formula  space group  case  functional  remark  result
B6As  #166  N substituting for As, growth conditions most conducive to defect formation  ML-r2SCAN with HSE06 band edges  further charges may be stable  formation energy with Fermi level at valence band top (charge 0) 2.61 eV
TiTaO4  I41md  -  ML-r2SCAN+U  -  Debye temperature 547 K
Ba3FeSi2O8  #26  -  ML-HSE06, on the structure from r2SCAN+U, of the electrons alone, at long wavelengths  -  refractive index 1.77
Y6Fe3Pt  #187  -  ML-DFT (r2SCAN)  -  lead of parallel spins over the best other order -5 meV per magnetic atom
FeCaMnS3  #63  -  ML-r2SCAN+rVV10 shifted to the HSE06 gap  -  direct absorption at 589 nm 2.4 per μm
Be2Ti3O8  #12  absolute temperature 300 K  ML-DFT (r2SCAN)  -  frequency below which heat is carried (90%) 247 cm-1
Sm5Mn3C8  #47  -  ML-DFT (r2SCAN)  -  cohesive energy 6.07 eV/atom
GeS  Pnma  Ge vacancy  ML-r2SCAN+rVV10 with HSE06 band edges  further charges may be stable  transition level below conduction band (0/-1) 1.53 eV
CdxMg1−xSe (x = 0.25)/AlAs1−xSbx (x = 0.0625) heterojunction, strained to AlP0.5625Sb0.4375 (110)  -  -  ML-HSE06+SOC  -  estimated second layer's gap 1.86 eV
ScAl3/Cd2SeTe(001) metal-semiconductor junction  -  -  ML-r2SCAN with HSE06 band edges  this method failed a lab check  hole barrier 1.23 eV
Ga2V5  #15  -  ML-DFT (r2SCAN)  -  interband ε2 (1.25 eV) 35.4
In2Bi15Te18  #47  -  ML-DFT (r2SCAN)  -  interband ε2 (1 eV) 35.6